Surrogate-model predictions

Compound	Functional	Remark	Work of separation [J/m²]
MnIr(112) (P4/mmm) grown on InF<sub>3</sub>(01-12) (R-3c)	ML-estimated r2SCAN+rVV10	this method failed a lab check: work of separation	1.4
Pm-3m LaSn3(111) on I4/mmm Ba2HfS4(001)	ML-estimated r2SCAN+rVV10	this method failed a lab check: work of separation	0.6
ZrB<sub>12</sub>(110) (Fm-3m) grown on Cu<sub>2</sub>SiS<sub>3</sub>(010) (Cc)	ML-estimated r2SCAN+rVV10	this method failed a lab check: work of separation	2.3
CaSb<sub>2</sub>O<sub>6</sub>(10-12) (P-31m) grown on La<sub>2</sub>Hf<sub>2</sub>O<sub>7</sub>(110) (Fd-3m)	ML-estimated r2SCAN+rVV10	-	1.2
Pb(111)/HfN(110) interface	ML-estimated r2SCAN+rVV10	this method has passed no lab check, and failed one on pairs that react	2
P63/mmc Zn(0001) on R-3m MgAl2Se4(0001)	ML-estimated r2SCAN+rVV10	this method failed a lab check: work of separation	0.3
Ti<sub>5</sub>Se<sub>4</sub>(110) (I4/m) grown on PtGe(101) (Pnma)	ML-estimated r2SCAN+rVV10	-	1.5
MnIr(112) (P4/mmm) grown on ZnO(11-20) (P6<sub>3</sub>mc)	ML-estimated r2SCAN+rVV10	this method failed a lab check: work of separation	2.1